Machine-learning estimates, not calculations

bixbyite Sc2O3, substitutional In on the Sc sublattice next to Zr at a Sc site by estimated HSE06 -> fixed-charge binding energy for In_Sc(0) + Zr_Sc(-1) → In_Sc–Zr_Sc(-1) 0.31 eV
bulk 2H-WSe2, Nb occupying one W site in the first coordination shell of the Be_i defect by ML-HSE06 -> binding energy at E_F = mid-gap 1 eV
alpha-quartz SiO2, complex of a vacancy on the O sublattice and interstitial Li at nearest-neighbour separation by ML-HSE06 -> charge-conserving binding energy for v_O(0) + Li_i(0) → v_O–Li_i(0) 1.42 eV
BN (F-43m), C on N's site next to Ga on N's site by ML-predicted HSE06 -> binding energy, neutral complex from neutral partners 2.25 eV
bixbyite In2O3, nearest-neighbor pair of Li substituting for In and a Be_In substitution by estimated HSE06 -> binding energy of the pair in charge state +2 0.95 eV
zinc-blende InP (F-43m), K_i defect and the Mg-on-In substitution on neighbouring sites by ML-HSE06 -> charge-neutral pair binding energy 1.77 eV
baddeleyite-type HfO2, Li on Hf's site next to P on O's site by ML-estimated HSE06 -> binding energy associated with Li_Hf(-3) + P_O(+3) → Li_Hf–P_O(0) 4.17 eV
monoclinic ZrO2 (P21/c), complex of S substituting for O and interstitial Cu by surrogate HSE06 -> binding energy (positive if they attract) (S_O(0) + Cu_i(+1) → S_O–Cu_i(+1)) 0.63 eV
wurtzite GaN, Si on Ga's site next to a vacancy of N by ML-estimated HSE06 -> energy released by the reaction Si_Ga(+1) + v_N(0) → Si_Ga–v_N(+1) -0.27 eV
alpha-SnO (P4/nmm), K on Sn's site next to Re on Sn's site by surrogate HSE06 -> binding energy (positive if they attract) (K_Sn(-1) + Re_Sn(+1) → K_Sn–Re_Sn(0)) 0.44 eV
germanium, S_Ge substitution next to a Na atom at an interstitial site by surrogate HSE06 -> binding energy (positive if they attract) (between neutral defects) 0.65 eV
MgO (Fm-3m), Cu at an interstitial site immediately neighbouring the F-on-O substitution by ML-predicted HSE06 -> E_B (neutral) 2.11 eV